Predictions of a model fitted to DFT for known or invented materials (not simulated directly):

Y and Ni on each other's sites in Y2NiSb2 in P-4m2 (charge: 0) was studied in ML-r2SCAN, where its energy cost of swapping two nearby atoms equals 4.5 eV. F and N on each other's sites in Sr2NF in R-3m (charge: 0) was studied in ML-r2SCAN, where its energy cost of swapping two nearby atoms equals 1.1 eV. The Cu_Si + Si_Cu antisite pair in CuSc₃Si₃ in #12 (charge: 0) was studied in ML-r2SCAN, where its energy cost of swapping two nearby atoms equals 1.1 eV. The Al_Cu + Cu_Al antisite pair in AlCu₂Ba₂ in #15 (charge: 0) was studied in ML-r2SCAN, where its energy cost of swapping two nearby atoms equals 0.5 eV. Mg and Si on each other's sites in Mg2IrSi in P63/mmc (charge: 0) was studied in ML-r2SCAN, where its energy cost of swapping two nearby atoms equals 1.5 eV. W and P on each other's sites in W3Ni3BP2 in P-62m (charge: 0) was studied in ML-r2SCAN, where its energy cost of swapping two nearby atoms equals 2.6 eV. The Al_In + In_Al antisite pair in ordered In₀.₇₅Al₀.₂₅ in #140 (charge: 0) was studied in ML-r2SCAN, where its energy cost of swapping two nearby atoms equals 0.2 eV. The Ga_N + N_Ga antisite pair in gallium mononitride (GaN) in #186 (charge: 0) was studied in ML-r2SCAN, where its energy cost of swapping two nearby atoms equals 13.8 eV. The As_Ga + Ga_As antisite pair in ordered GaAs₀.₈₇₅P₀.₁₂₅ in #216 (charge: 0) was studied in ML-r²SCAN+rVV10, where its energy cost of swapping two nearby atoms equals 2.7 eV. Te and Cs on each other's sites in Cs2Te in Pnma (charge: 0) was studied in ML-r²SCAN+rVV10, where its energy cost of swapping two nearby atoms equals 3.4 eV. Within ML-r2SCAN, the Pd_Ni + Ni_Pd antisite pair in NiPd₂ in #62 (charge: 0) is found to have an energy cost of swapping two nearby atoms of 0.1 eV. The Bi_I + I_Bi antisite pair in BiSiI₃ in #162 (charge: 0) was studied in ML-r²SCAN+rVV10, where its energy cost of swapping two nearby atoms equals 1.4 eV. Within ML-r²SCAN+rVV10, the Ag_Ti + Ti_Ag antisite pair in Ag₁₀TiGd in #63 (charge: 0) is found to have an energy cost of swapping two nearby atoms of 0.4 eV. The La_Cu + Cu_La antisite pair in Cu₂La₂O₅ in #46 (charge: 0) was studied in ML-r2SCAN, where its energy cost of swapping two nearby atoms equals 2.4 eV. The P_S + S_P antisite pair in AuPS₄ in #2 (charge: 0) was studied in ML-r²SCAN+rVV10, where its energy cost of swapping two nearby atoms equals 3.6 eV. Within ML-r2SCAN, the Sb_Y + Y_Sb antisite pair in SbYO₄ in #109 (charge: 0) is found to have an energy cost of swapping two nearby atoms of 1.1 eV. Within ML-r2SCAN, Ca and As on each other's sites in CaVAsO6 in P-31c (charge: 0) is found to have an energy cost of swapping two nearby atoms of 4.6 eV. Within ML-r2SCAN, the Ag_Zn + Zn_Ag antisite pair in ZnAg₁₁Ba in #12 (charge: 0) is found to have an energy cost of swapping two nearby atoms of -0.1 eV. The Pd_Sn + Sn_Pd antisite pair in SnPd in #62 (charge: 0) was studied in ML-r2SCAN, where its energy cost of swapping two nearby atoms equals 2.3 eV. La and Mo on each other's sites in La2Mo2O7 in Pnnm (charge: 0) was studied in ML-r²SCAN+U, where its energy cost of swapping two nearby atoms equals 3.7 eV. The Ir_Ni + Ni_Ir antisite pair in IrNi in #217 (charge: 0) was studied in ML-r2SCAN, where its energy cost of swapping two nearby atoms equals 0.2 eV. Within ML-r2SCAN, the Sc_Sr + Sr_Sc antisite pair in Ta₂Sc₂SrO₉ in #36 (charge: 0) is found to have an energy cost of swapping two nearby atoms of 2.2 eV. Within ML-r2SCAN, the O_Tc + Tc_O antisite pair in TcK₅O₆ in #12 (charge: 0) is found to have an energy cost of swapping two nearby atoms of 6.1 eV. The Mg_Cd + Cd_Mg antisite pair in ordered Mg₀.₅Cd₀.₅Se in #8 (charge: 0) was studied in ML-r²SCAN+rVV10, where its energy cost of swapping two nearby atoms equals 0.0 eV. The Ga_Ti + Ti_Ga antisite pair in GaTi₃ in #223 (charge: 0) was studied in ML-r2SCAN, where its energy cost of swapping two nearby atoms equals 1.2 eV. O and Se on each other's sites in SeO2 in P41212 (charge: 0) was studied in ML-r2SCAN, where its energy cost of swapping two nearby atoms equals 4.7 eV. Within ML-r2SCAN, the Cd_Si + Si_Cd antisite pair in cadmium metasilicate (CdSiO₃) in #148 (charge: 0) is found to have an energy cost of swapping two nearby atoms of 3.9 eV. Within ML-r²SCAN+rVV10, Ge and Se on each other's sites in GeSe in R-3m (charge: 0) is found to have an energy cost of swapping two nearby atoms of 1.8 eV. Li and Ga on each other's sites in Li10GaCoO8 in Pbca (charge: 0) was studied in ML-r2SCAN, where its energy cost of swapping two nearby atoms equals 1.2 eV. Within ML-r2SCAN, the Cu_W + W_Cu antisite pair in WCu₆SiS₈ in #164 (charge: 0) is found to have an energy cost of swapping two nearby atoms of 3.4 eV. The C_Al + Al_C antisite pair in AlTi₄C₂ in #63 (charge: 0) was studied in ML-r2SCAN, where its energy cost of swapping two nearby atoms equals 4.4 eV. Within ML-r2SCAN, the Ga_Si + Si_Ga antisite pair in GaRbSiO₄ in #14 (charge: 0) is found to have an energy cost of swapping two nearby atoms of 1.3 eV.